Surrogate-model predictions

## film of molybdenum dioxide (010) (P21/c) on sodium chloride (100) (Fm-3m)
surrogate r2SCAN+rVV10 results
remark: this method failed a lab check: work of separation
work of separation: 0.3 J/m²

## film of TiGa3(112) (I4/mmm) on lutetium monosulfide (100) (Fm-3m)
surrogate r2SCAN+rVV10 results
work of separation: 1.93 J/m²

## film of BaAg2(011) (Imma) on erbium oxyselenide (01-11) (P-3m1)
surrogate r2SCAN+rVV10 results
remark: this method failed a lab check: work of separation
work of separation: 0.91 J/m²

## film of Ta3B2(100) (P4/mbm) on zinc diphosphide (001) (P43212)
surrogate r2SCAN+rVV10 results
remark: this method failed a lab check: work of separation
work of separation: 2.46 J/m²

## film of SrMg2N2(0001) (P-3m1) on germanium dioxide (110) (P42/mnm)
surrogate r2SCAN+rVV10 results
work of separation: 1.57 J/m²

## film of lithium(110) (Im-3m) on nickel carbide (01-12) (R-3c)
surrogate r2SCAN+rVV10 results
work of separation: 2.66 J/m²

## film of strontium nitride iodide (0001) (R-3m) on yttrium disilicate (110) (C2/m)
surrogate r2SCAN+rVV10 results
work of separation: 0.26 J/m²

## film of VIr3(111) (Pm-3m) on NdZn(110) (Pm-3m)
surrogate r2SCAN+rVV10 results
work of separation: 3.58 J/m²

## C2/m Ti8Se3(001) on Im-3m Na(110)
surrogate r2SCAN+rVV10 results
work of separation: 0.97 J/m²

## film of tungsten diphosphide (111) (Cmc21) on silver gallium telluride (101) (I-42d)
surrogate r2SCAN+rVV10 results
remark: this method failed a lab check: work of separation
work of separation: 1.18 J/m²

## film of ZnPtF6(01-12) (R-3) on K2HgO2(110) (I4/mmm)
surrogate r2SCAN+rVV10 results
work of separation: 0.6 J/m²

## film of Bi2Al4O9(010) (Pbam) on strontium pyroniobate (010) (Cmc21)
surrogate r2SCAN+rVV10 results
work of separation: 0.64 J/m²

## film of tungsten disilicide (101) (I4/mmm) on protactinium(110) (I4/mmm)
surrogate r2SCAN+rVV10 results
work of separation: 3.73 J/m²

## R-3m KYS2(10-14) on R-3m CuAlO2(01-12)
surrogate r2SCAN+rVV10 results
work of separation: 0.64 J/m²

## Fm-3m TiC(100) on Pm-3m BaMoO3(100)
surrogate r2SCAN+rVV10 results
work of separation: 1.93 J/m²

## Im-3m W(100) on P63/mmc Zr(0001)
surrogate r2SCAN+rVV10 results
work of separation: 5.35 J/m²